Machine-learning estimates for known or invented materials

ML-DFT-r2SCAN run on MnPd4Al in C2/c, monoclinic finished: estimated band gap = 0.00 eV